Estimated by a model fitted to DFT

Within estimated r2SCAN+rVV10, Fm-3m Cu(111) on Pnnm OsSb2(010) (remark: this method failed a lab check: work of separation) is found to have a work of separation (WoS) of 1.94 J m-2. Within estimated r2SCAN+rVV10, tetragonal TbVO4 (100) with a rhombohedral Sr2NI (0001) overlayer is found to have a work of separation (WoS) of 0.25 J m-2. Within estimated r2SCAN+rVV10, tetragonal Sn (101) with a hexagonal SrAg5 (10-10) overlayer is found to have a work of separation (WoS) of 1.5 J m-2. Within estimated r2SCAN+rVV10, Re(0001) on Li2O(110) (antifluorite structure) (remark: this method failed a lab check: a work of adhesion's change between two substrates) is found to have an interfacial cleavage energy of 1.43 J m-2. Within estimated r2SCAN+rVV10, cubic NaCl (100) with a cubic Mo3Si (110) overlayer (remark: this method failed a lab check: work of separation) is found to have a work of separation (WoS) of 0.73 J m-2. cubic KBr (100) with a cubic Na (110) overlayer was studied in estimated r2SCAN+rVV10 (remark: this method failed a lab check: work of separation), where its work of separation (WoS) equals 0.14 J m-2. cubic CsBr (110) with a tetragonal La2O2Te (103) overlayer was studied in estimated r2SCAN+rVV10, where its work of separation (WoS) equals 0.39 J m-2. trigonal SrMg2N2 (0001) with a cubic YAg (110) overlayer was studied in estimated r2SCAN+rVV10 (remark: this method failed a lab check: work of separation), where its work of separation (WoS) equals 1.48 J m-2. Within estimated r2SCAN+rVV10, monoclinic Ag2ZnSiS4 (010) with a hexagonal CaTa4O11 (10-12) overlayer is found to have a work of separation (WoS) of 0.89 J m-2. Within estimated r2SCAN+rVV10, P63/mmc ZrNi3(10-10) on P4/mmm FePt(001) is found to have a work of separation (WoS) of 4.65 J m-2. Pm-3m ZrRu(100) on Fm-3m Fe3Si(110) was studied in estimated r2SCAN+rVV10, where its work of separation (WoS) equals 4.42 J m-2. TiAl (101) bonded to Mo5Si3 (101) (W5Si3 type) was studied in estimated r2SCAN+rVV10 (remark: this method has passed no lab check, and failed one on pairs that react), where its interfacial cleavage energy equals 4.04 J m-2. orthorhombic ZnGeN2 (010) with a tetragonal TiAl3 (112) overlayer was studied in estimated r2SCAN+rVV10 (remark: this method failed a lab check: work of separation), where its work of separation (WoS) equals 2.78 J m-2. Within estimated r2SCAN+rVV10, R-3m Bi(01-12) on F-43m GaP(110) (remark: this method failed a lab check: work of separation) is found to have a work of separation (WoS) of 0.71 J m-2. tetragonal Ta4N5 (001) with a tetragonal NbTe4 (100) overlayer was studied in estimated r2SCAN+rVV10, where its work of separation (WoS) equals 1.14 J m-2. Within estimated r2SCAN+rVV10, K (110) bonded to Al2SiO5 (001) (andalusite type) (remark: this method failed a lab check: a work of adhesion's change between two substrates) is found to have an interfacial cleavage energy of 0.74 J m-2.